Crystal & Space group & Method & Result \\
\hline
ZnCO$_3$ (zinc carbonate) & R$\bar{3}$c, #167 & ML-r2SCAN with spin–orbit coupling & magnitude of the conduction-band spin splitting 0.0 meV \\
Ca$_3$V$_2$O$_7$ & P$\bar{6}$m2, #187 & ML-HSE06 & normal-incidence reflectivity from ε$_∞$ 0.130 \\
Rb$_2$BaLiMg$_2$I$_6$Cl$_3$ & P$\bar{1}$, #2 & ML-r2SCAN+rVV10 shifted to the HSE06 gap & RI (long-wavelength limit) 1.80 \\
Gd$_3$AlVO$_7$ & P6$_3$, #173 & ML-r2SCAN & predicted slope of E$_g$ versus the natural logarithm of volume -0.34 eV \\
Sr3Rh2Ga3 & P-62m & ML-r2SCAN & crystallographic density D$_x$ 5.67 g/cm³ \\
Cu3MnSc2Rh2O9 & Cc & ML-r2SCAN+U & largest atomic magnetic moment 3.70 μB \\
SrBiCuSe$_3$ & Pnma, #62 & ML-r2SCAN & electronic band gap at the r2SCAN level without SOC 1.02 eV \\
C$_{16}$H$_{19}$NO$_3$ & P$\bar{1}$, #2 & ML-r2SCAN with spin–orbit coupling & r2SCAN gap with SOC 3.09 eV \\
Rb3AuTe2 & R-3c & ML-r2SCAN+rVV10 shifted to the HSE06 gap & refractive index perpendicular to the c axis at 589 nm 1.89 \\
AgSnAsS3 & Cc & ML-HSE06 & electronic polarizability α$_e$ 24.7 Å³ per formula unit \\
ZnCoRuSi$_2$ & Pm, #6 & ML-r2SCAN & unscreened Drude plasma energy 3.51 eV \\
CuZr$_{32}$N$_{28}$ & R32, #155 & ML-r2SCAN & net magnetic moment μ 0.000 μB/atom \\
Sr$_2$Zn$_3$Pd$_5$Au$_8$ & Pbcm, #57 & ML-r2SCAN & real part ε$_1$ of the complex permittivity for 633 nm light -6.5 \\
Sr2InMoO6 & I4/mmm & ML-r2SCAN+U & valence band DOS mass 7.7 m0 \\
Sc2NiRh & P4/mmm & ML-r2SCAN & R at λ = 650 nm 50.8 % \\
Rb$_2$Y$_2$Te$_3$Se & P3m1, #156 & ML-r2SCAN with spin–orbit coupling & r2SCAN gap with SOC 1.33 eV \\